# Properties predicted by machine learning for materials that may not exist

ML-r²SCAN run on HfSiO4 (I41/amd), N on O's site (remark: further charges may be stable) finished: transition level above valence band (0/-1) = 2.51 eV